{"formula": "Pd3Se", "sg": "Cmmm", "case": "(130) surface", "xc": "ML-r2SCAN", "vacuum work function [eV]": 4.99}
{"formula": "BaXeF8", "sg": "P422", "xc": "ML-r2SCAN+rVV10", "predicted band gap [eV]": 3.02}